Estimated by a model fitted to DFT

We ran estimated HSE06 on a nearest-neighbor pair of a vacant silicon site and germanium replacing a carbon atom in 4H-SiC and found that its binding energy (positive if they attract) (Fermi level at the valence band's top) is 3.35 eV.
We ran surrogate HSE06 on the Be-on-Al substitution immediately neighbouring the Zn-on-Al substitution in alpha-Al2O3 (R-3c) and found that its reaction energy gain for Be_Al(0) + Zn_Al(0) → Be_Al–Zn_Al(0) is 0.56 eV.
When the Bi interstitial [+3] in Ga2O3 (β-phase) is calculated with ML-predicted HSE06, the migration barrier is 1.28 eV.
We ran ML-estimated r2SCAN on Pd on interstitial sites, q = 0 in BN (F-43m) (zinc-blende) and found that its migration barrier is 1.31 eV.